A fitted model's guesses for materials that may not exist (not simulated directly):

| Crystal | Symmetry | Functional | ε(0) |
|---|---|---|---|
| Cd$_3$GeTe$_2$S$_2$ | Pnna, #52 | ML-r²SCAN and r²SCAN+rVV10 | 14.3 |
| Ba$_2$PdHfO$_6$ | P2$_1$/c, #14 | ML-r2SCAN | 25.5 |
| Sc$_2$SiSn$_2$O$_9$ | C2, #5 | ML-r2SCAN | 14.6 |
| Mn$_2$P$_4$O$_{13}$ | P2$_1$/c, #14 | ML-r²SCAN+U and HSE06 | 6.35 |
| CsTiN$_3$ | P-1, #2 | ML-HSE06 | 11.8 |
| AgMg$_2$GaSe$_2$S$_2$ | Cm, #8 | ML-r²SCAN and r²SCAN+rVV10 | 8.4 |
| Cu$_2$ZnSnPo$_2$S$_2$ | P-1, #2 | ML-r2SCAN | 18.9 |
| Rb2MnCl6 | Fm-3m | ML-r²SCAN+U+rVV10 and HSE06 | 5.68 |
| BaCrO$_4$ | I4$_1$/a, #88 | ML-r2SCAN | 10.2 |
| Al7Zn4Si6Ge7As6P2 | P-1 | ML-r2SCAN | 12.7 |
| Ga$_2$Ti$_2$O$_7$ | C2/c, #15 | ML-r2SCAN | 12.5 |
| Ca$_{15}$Zn$_4$Ge$_2$O$_{22}$ | P-1, #2 | ML-r²SCAN and HSE06 | 15.9 |